Values estimated by a neural network for real and hypothetical materials (not first-principles results)

At the ML-r2SCAN with HSE06 band edges level, aluminum on the silicon site (Al(Si)) in Ru2Si3 (Pbcn, orthorhombic) (in the growth that favours it most) (remark: further charges may be stable) shows a defect formation energy at mid-gap of 0.18 eV.